ML-r2SCAN+U gives orthorhombic Ni₂Ge₃O₈ (Cmce, No. 64) (calculated at 300 K) a lattice thermal conductivity κl in the absence of isotopic disorder of 17.5 W m-1 K-1.

ML-r2SCAN+U gives triclinic Ag₂C₂O₅ (P1, No. 1) (calculated at 300 K) a lattice thermal conductivity κl in the absence of isotopic disorder of 0.85 W m-1 K-1.

ML-r2SCAN+rVV10 gives hexagonal magnesium hydroxide fluoride (P6₃mc, No. 186) an isotopically pure average lattice thermal conductivity at room temperature (r2SCAN, BTE) of 14.8 W m-1 K-1.

ML-DFT-r2SCAN predicts that tetragonal BeCdGe₂As₄ (I-4, No. 82) (temperature: 300) has an isotopically pure average lattice thermal conductivity at room temperature (r2SCAN, BTE) of 14.6 W m-1 K-1.

ML-DFT-r2SCAN predicts that rhombohedral Nd₂SnOsO₇ (R32, No. 155) has an isotopically pure average lattice thermal conductivity at room temperature (r2SCAN, BTE) of 3.01 W m-1 K-1.

ML-r2SCAN+rVV10 predicts that monoclinic PbSnS₂ (P2₁/c, No. 14) (temperature: 300) has an isotopically pure average lattice thermal conductivity at room temperature (r2SCAN, BTE) of 1.26 W m-1 K-1.

ML-DFT-r2SCAN predicts that monoclinic Ba₂Sc₂(B₂Se₅)(BSe₃)₂ (C2/c, No. 15) (calculated at 300 K) has a lattice thermal conductivity κl in the absence of isotopic disorder of 0.68 W m-1 K-1.

ML-r2SCAN+rVV10 predicts that Mg3Ga2As4 (C2/c) (at 300 K) has a lattice thermal conductivity κl in the absence of isotopic disorder of 1.49 W m-1 K-1.

ML-DFT-r2SCAN predicts that tetragonal Rb₄RuO₄ (I4/m, No. 87) (calculated at 300 K) has a lattice thermal conductivity κl in the absence of isotopic disorder of 1.31 W m-1 K-1.

ML-r2SCAN+rVV10 gives rhombohedral RbLi₂TlGa₄Cl₁₆ (R-3, No. 148) (calculated at 300 K) a lattice thermal conductivity κl in the absence of isotopic disorder of 0.33 W m-1 K-1.

ML-DFT-r2SCAN predicts that LiBiSe2 (P3m1) (at 300 K) has a lattice thermal conductivity κl in the absence of isotopic disorder of 1.89 W m-1 K-1.

ML-r2SCAN+rVV10 gives orthorhombic KLaZnTe₃ (Pnn2, No. 34) an isotopically pure average lattice thermal conductivity at room temperature (r2SCAN, BTE) of 0.88 W m-1 K-1.

ML-DFT-r2SCAN predicts that tetragonal Sc₂Ag₂O₂TeSe (P4mm, No. 99) (calculated at 300 K) has a lattice thermal conductivity κl in the absence of isotopic disorder of 1.53 W m-1 K-1.

ML-DFT-r2SCAN predicts that monoclinic SrCoO(AsO₄) (C2/c, No. 15) (calculated at 300 K) has a lattice thermal conductivity κl in the absence of isotopic disorder of 3.6 W m-1 K-1.

ML-r2SCAN+rVV10 gives Na2As4Se7 (P21/c) (at 300 K) a lattice thermal conductivity κl in the absence of isotopic disorder of 0.57 W m-1 K-1.

ML-DFT-r2SCAN gives Cs2KGaF6 (R-3m) (at 300 K) a lattice thermal conductivity κl in the absence of isotopic disorder of 0.88 W m-1 K-1.